Neural-network predictions for materials that may not exist (not simulated directly)

ML-r2SCAN run on Rb2BO3 (space group P63/mmc) finished: average lattice thermal conductivity κ_L at room temperature without isotope scattering (Boltzmann transport equation, r2SCAN) = 1.0 W/mK
ML-r2SCAN run on Ba4Bi2O9 (space group P-1), at 300 K finished: lattice thermal conductivity κ_pure of isotopically pure material = 0.8 W/mK
ML-r2SCAN+rVV10 run on Ca(ClF4)2 (space group R-3), at 300 K finished: lattice thermal conductivity κ_pure of isotopically pure material = 1.2 W/mK
ML-r2SCAN+rVV10 run on Zn2CaAsP (space group I41/acd, #142), temperature: 300 finished: average lattice thermal conductivity κ_L at room temperature without isotope scattering (Boltzmann transport equation, r2SCAN) = 2.8 W/mK